## Ho2Ti4O11 in C2/c, no. 15
ML-r²SCAN and HSE06 results
static dielectric constant ε_0: 26.8